Estimated by a model fitted to DFT

NdZn(110)/Hf3Si2(110) interface | ML-predicted r2SCAN+rVV10 | work of separation 3.04 J/m²
Sr2PdO3(001)/Ta3N5(001) interface | ML-predicted r2SCAN+rVV10 | work of separation 1.4 J/m²
TiB2(10-12)/Pt2Si(100) interface | ML-predicted r2SCAN+rVV10 | work of separation 3.58 J/m²
Sn(100)/TaN-terminated Ta2N(10−11) (ε-Fe2N structure) interface | ML-predicted r2SCAN+rVV10 (remark: this method has passed no lab check, and failed one on pairs that react) | work of separation 1.89 J/m²
P63/mmc NbSe2(0001) on Im-3m Na(110) | ML-predicted r2SCAN+rVV10 | work of separation 1.48 J/m²
Zr5Al3C(0001)/SrZn2As2(0001) interface | ML-predicted r2SCAN+rVV10 (remark: this method failed a lab check: work of separation) | work of separation 2.11 J/m²
Co2MnGa(110)/YB2(10-11) interface | ML-predicted r2SCAN+rVV10 | work of separation 3.23 J/m²
NdPt2(110)/Zr3Te(110) interface | ML-predicted r2SCAN+rVV10 | work of separation 4.16 J/m²
Pm-3m HoTl(111) on Pnma SnS(100) | ML-predicted r2SCAN+rVV10 (remark: this method failed a lab check: work of separation) | work of separation 1.5 J/m²
Mg(10-10)/MoB(001) interface | ML-predicted r2SCAN+rVV10 | work of separation 2.48 J/m²
P63/mmc Ru(0001) on Fm-3m VH2(111) | ML-predicted r2SCAN+rVV10 | work of separation 3.65 J/m²
Ag2F(10-10)/NiSb(10-11) interface | ML-predicted r2SCAN+rVV10 | work of separation 1.64 J/m²
TbZn(111)/ScS(100) interface | ML-predicted r2SCAN+rVV10 | work of separation 1.58 J/m²
Tl(0001)/Mo2C(010) interface | ML-predicted r2SCAN+rVV10 | work of separation 2.07 J/m²
In(101)/LaRhO3(110) interface | ML-predicted r2SCAN+rVV10 (remark: this method failed a lab check: work of separation) | work of separation 2.23 J/m²
Ni5Ge3(100)/Pd2B(110) interface | ML-predicted r2SCAN+rVV10 | work of separation 3.16 J/m²
Cs2SnCl6(100)/La2SiO5(100) interface | ML-predicted r2SCAN+rVV10 | work of separation 0.35 J/m²
Pm-3m TlCl(100) on I41/a BaMoO4(112) | ML-predicted r2SCAN+rVV10 | work of separation 0.36 J/m²
ZrGe2(010)/SrAgP(10-10) interface | ML-predicted r2SCAN+rVV10 (remark: this method failed a lab check: work of separation) | work of separation 1.24 J/m²
Pt3Si(10-1)/TlCl(100) interface | ML-predicted r2SCAN+rVV10 (remark: this method failed a lab check: work of separation) | work of separation 0.59 J/m²
tetragonal MoO2(101)/BiNbO4(010) interface | ML-predicted r2SCAN+rVV10 (remark: this method failed a lab check: work of separation) | work of separation 1.48 J/m²
BaNbO3(100)/rhombohedral BaTiO3(11-20) interface | ML-predicted r2SCAN+rVV10 (remark: this method failed a lab check: work of separation) | work of separation 1.76 J/m²
Mg(0001)/PtO2(110) interface | ML-predicted r2SCAN+rVV10 (remark: this method failed a lab check: work of separation) | work of separation 4.7 J/m²
Cu15Si4(100)/PaN(100) interface | ML-predicted r2SCAN+rVV10 | work of separation 2.36 J/m²